These calculated values have been blurred a little, so none is exact

{"formula": "o-HfO2", "sg": "Pca21", "case": "strontium atom occupying a hafnium site beside carbon replacing an oxygen atom", "xc": "approximate HSE06", "neutral binding energy [eV]": 5.36}
{"formula": "sapphire (Al2O3)", "case": "Cl_O-V_Al pair", "xc": "approximate HSE06", "remark": "Cl_O–v_Al can rearrange into a lower defect; v_Al can rearrange into a lower defect", "binding energy for E_F pinned at mid-gap [eV]": 2.8}
{"formula": "4H-SiC", "case": "substitutional Be on the Si site as a nearest neighbour of one Cl atom in place of a host C atom", "xc": "approximate HSE06", "pair binding energy (Be_Si(-2) + Cl_C(+3) → Be_Si–Cl_C(+1)) [eV]": 4.38}
{"formula": "HfZrO4", "sg": "Pc", "case": "first-neighbour pair formed by a single N atom replacing O and an empty O lattice site, an ordered alloy", "xc": "approximate HSE06", "remark": "a level of N_O–v_O may be missing", "binding energy for N_O(+1) + v_O(+2) → N_O–v_O(+3) [eV]": 0.55}